Machine-learning estimates for possibly hypothetical materials

Zn2(BO3)Br [P2_1, no. 4]; ML-r2SCAN; m_e* 0.42 m_e
Ba3MgZn3InSi4P11 [P-1, no. 2]; ML-r2SCAN+rVV10; m_e* 0.50 m_e
Th6Sc3SiP3C2O6 [P-1, no. 2]; ML-r2SCAN; m_e* 0.69 m_e
CsRb2AcF6 [C2/m]; ML-r2SCAN; m_e* 0.55 m_e
ordered Rb2Mo0.25W0.75O4 [C222, no. 21]; ML-r2SCAN+rVV10; m_e* 5.1 m_e
CrKr2F10 [C2/c, no. 15]; ML-r2SCAN; m_e* 10.5 m_e
RbCeO(AsO4) [C2/c, no. 15]; ML-r2SCAN; m_e* 47 m_e
Rb2ThI4Cl2 [C2/m]; ML-r2SCAN+rVV10; m_e* 3.9 m_e
ordered GeTe0.2S1.8 [P-4, no. 81]; ML-r2SCAN+rVV10; m_e* 0.89 m_e
GeB2O4 [R-3, no. 148]; ML-r2SCAN; m_e* 1.62 m_e
Na2Ni(CN)4·3H2O [P-1, no. 2]; ML-r2SCAN+rVV10; m_e* 2.37 m_e
Ag2InAsS4 [P2_1, no. 4]; ML-r2SCAN; m_e* 0.65 m_e